Ru2GaAl (space group C2/m) was studied in ML-DFT-HSE06, where its estimated bandgap equals 0.00 eV.
Zn₃Mn₃O₁₄ (space group P4₁22) was studied in ML-r2SCAN+U, where its estimated bandgap equals 0.24 eV.
Within ML-DFT-r2SCAN, Al₇Au₃Tm (space group R-3c) is found to have an electron-phonon resistivity at 300 K of 16.9 micro-ohm cm.
Within ML-DFT-HSE06, Al₂CaTeO₆ (space group R3) is found to have an estimated bandgap of 4.08 eV.
the BaKSb(11-21) surface (space group P6₃/mmc) was studied in ML-r2SCAN+rVV10, where its E_surf equals 0.54 J/m².
Within ML-DFT-r2SCAN, paired Al-on-Ag and Ag-on-Al antisites in AlAg (space group P2₁/m) (charge: 0) is found to have an E_f (close antisite pair) of 0.51 eV.
the MgLiPO₄(0 0 1) surface (space group P2₁) was studied in ML-DFT-r2SCAN, where its E_surf equals 0.67 J/m².
Within ML-r2SCAN+rVV10, amorphous C57H34O9 at 1.844 g/cm³ (remark: a learned potential made the glass) is found to have a Young's modulus E of 94 GPa.
Mn₈La₂Ca₅O₂₄ (space group Pm) was studied in ML-PBEsol+U (remark: without LO-TO splitting), where its highest phonon wavenumber at q = 0 (without LO–TO splitting) equals 738 cm-1.
Sr₃Sn₂O₇(100) (Cmcm) on top of ZnGa₂O₄(100) (Fd-3m) was studied in ML-r2SCAN+rVV10 (remark: this method failed a lab check), where its W_sep equals 1.75 J/m².
Within ML-DFT-HSE06, MgCl₂·2H₂O (space group C2/m) is found to have an estimated bandgap of 6.84 eV.
Within ML-DFT-r2SCAN, VCo₂La₂ (space group P4/mbm) is found to have an enthalpy of formation of 0.15 eV atom⁻¹.
Within ML-r2SCAN+rVV10 with HSE06 band edges, monolayer h-BN on Y(10-10) (remark: this method failed a lab check) is found to have an electron barrier height of 1.41 eV.
Al(110) (Fm-3m) on top of IrF₃(10-11) (R-3c) was studied in ML-r2SCAN+rVV10 (remark: this method failed a lab check), where its W_sep equals 3.52 J/m².
Within ML-r2SCAN+rVV10, Li₄Cs₂SbAs (space group F-43m) is found to have a mean κ_lat at 300 K with no phonon–isotope scattering (r2SCAN phonon BTE) of 1.26 W m-1 K-1.
Within ML-DFT-r2SCAN, Ti₃Zr₃PN₅ (space group Cmmm) is found to have an electron-phonon resistivity at 300 K of 47 micro-ohm cm.
Within ML-r2SCAN+rVV10 with HSE06 band edges, BAs(110) (F-43m) contacted by Pt₅Se₄(001) (P2₁/c) (remark: this method failed a lab check) is found to have an electron barrier height of 1.37 eV.
A neutral O vacancy in TeO₂ (space group P3₂21) (μ_O at the O-rich limit) was studied in ML-DFT-r2SCAN, where its defect formation energy equals 2.52 eV.
Within ML-r2SCAN+rVV10, amorphous La44Co36Au20 oxide (remark: a learned potential made the glass) is found to have a Young's modulus E of 71 GPa.
WLaB₄ (space group Pbam) was studied in ML-DFT-r2SCAN, where its effective mass (holes) equals 0.49 m0.
SiGe(110) with a NbRh overlayer was studied in ML-r2SCAN with HSE06 band edges (remark: this method failed a lab check), where its electron barrier height equals 0.70 eV.
Within ML-DFT-r2SCAN, Mo3Zr on amorphous ZrO2 with 7 O/nm² between them (remark: a learned potential made the glass; this method failed a lab check) is found to have a gate electrode EWF of 4.01 eV.
Within an ML model of a dielectric-dependent hybrid + SOC, Pb₀.₅Ba₀.₅TiO₃/La₀.₅Y₀.₅Al₀.₂₅Sc₀.₇₅O₃ grown on LaGaO₃(001) (remark: this method failed a lab check) is found to have a barrier height for holes going from Ba₀.₅Pb₀.₅TiO₃ to La₀.₅Y₀.₅Al₀.₂₅Sc₀.₇₅O₃ of 0.98 eV.
Within ML-r2SCAN+rVV10, Ge₁₂H₁₆O₆ (space group P-1) is found to have a m_e* of 1.07 m0.